Task: estimate the ML-r²SCAN result for orthorhombic Y<sub>2</sub>NiRuGa<sub>4</sub> (space group Amm2, no. 38).
Answer: C<sub>12</sub> 110 GPa

Q: What does ML-r²SCAN give for Ca3C3Se (space group P-6m2)?
A: The C<sub>12</sub> is 41 GPa.

Q: What does ML-r²SCAN give for orthorhombic Sr<sub>3</sub>LaSn<sub>2</sub> (space group Pmc2<sub>1</sub>, no. 26)?
A: The C<sub>12</sub> is 21 GPa.

Q: What does ML-r²SCAN give for tetragonal GeRh<sub>3</sub>Al<sub>4</sub> (space group P4/mmm, no. 123)?
A: The C<sub>12</sub> is 129 GPa.

Task: estimate the ML-r2SCAN+rVV10 result for orthorhombic Ca<sub>3</sub>GeSe<sub>4</sub> (space group Pmm2, no. 25).
Answer: C<sub>12</sub> 22 GPa

Task: estimate the ML-r²SCAN result for hexagonal Ti<sub>6</sub>PdAs<sub>2</sub> (space group P-62m, no. 189).
Answer: C<sub>12</sub> 105 GPa

Q: What does ML-r2SCAN+rVV10 give for MgP2Se3S3 (space group R3)?
A: The C<sub>12</sub> is 18 GPa.

Task: estimate the ML-r²SCAN result for Ba5Zn4Pt (space group P4/mmm).
Answer: C<sub>12</sub> 17 GPa

Q: What does ML-r²SCAN give for hexagonal Au<sub>2</sub>Zn<sub>6</sub>Ge<sub>3</sub> (space group P-62m, no. 189)?
A: The C<sub>12</sub> is 86 GPa.

Task: estimate the ML-r2SCAN+U result for KNb3Si4Ge2O16 (space group P21/c).
Answer: C<sub>12</sub> 34 GPa

Q: What does ML-r²SCAN give for monoclinic Ba<sub>2</sub>CuSO (space group P2<sub>1</sub>/m, no. 11)?
A: The C<sub>12</sub> is 34 GPa.

Q: What does ML-r²SCAN give for Sr4PdMg3 (space group Pmm2)?
A: The C<sub>12</sub> is 17 GPa.

Q: What does ML-r²SCAN give for monoclinic Sr(OH)<sub>2</sub> (space group P2<sub>1</sub>/c, no. 14)?
A: The C<sub>12</sub> is 35 GPa.

Q: What does ML-r²SCAN give for tetragonal Sr<sub>2</sub>Y<sub>4</sub>Er<sub>9</sub> (space group P4<sub>2</sub>/mnm, no. 136)?
A: The C<sub>12</sub> is 20 GPa.

Q: What does ML-r²SCAN give for tetragonal Ni<sub>5</sub>Zn<sub>2</sub>Sn (space group I4/mmm, no. 139)?
A: The C<sub>12</sub> is 121 GPa.

Q: What does ML-r²SCAN give for orthorhombic Mo<sub>2</sub>P (space group Pmmn, no. 59)?
A: The C<sub>12</sub> is 191 GPa.

Q: What does ML-r²SCAN give for tetragonal LaCr<sub>2</sub>Cu<sub>2</sub> (space group I4/mmm, no. 139)?
A: The C<sub>12</sub> is 51 GPa.

Q: What does ML-r²SCAN give for rhombohedral Pt<sub>3</sub>VSe<sub>6</sub> (space group R-3, no. 148)?
A: The C<sub>12</sub> is 57 GPa.

Q: What does ML-r2SCAN+rVV10 give for cubic ScTaNbS<sub>6</sub> (space group Fm-3m, no. 225)?
A: The C<sub>12</sub> is 37 GPa.

Task: estimate the ML-r²SCAN result for tetragonal Ti<sub>6</sub>WRu (space group I4/mmm, no. 139).
Answer: C<sub>12</sub> 104 GPa

Task: estimate the ML-r2SCAN+rVV10 and r2SCAN result for cubic ordered Cd<sub>0.75</sub>Mg<sub>0.25</sub>S (space group P-43m, no. 215).
Answer: C<sub>12</sub> 56 GPa

Task: estimate the ML-r2SCAN+rVV10 result for monoclinic C<sub>8</sub>H<sub>18</sub>N<sub>4</sub>O<sub>4</sub> (space group P2<sub>1</sub>/c, no. 14).
Answer: C<sub>12</sub> 12 GPa

Task: estimate the ML-r²SCAN result for Zn3BeS4 (space group I4132).
Answer: C<sub>12</sub> 57 GPa

Task: estimate the ML-r2SCAN+rVV10 result for triclinic AcZnGa<sub>3</sub>P<sub>8</sub>Pt<sub>6</sub> (space group P1, no. 1).
Answer: C<sub>12</sub> 90 GPa